1. Ti₃Nb₃Ga₂N₃ in P2₁: ML-DFT-r2SCAN shear modulus 112 GPa
2. VN (100)/monolayer WSe₂ contact: ML-r²SCAN+rVV10 with HSE06 band edges (remark: this method failed a lab check) ΦBn 0.43 eV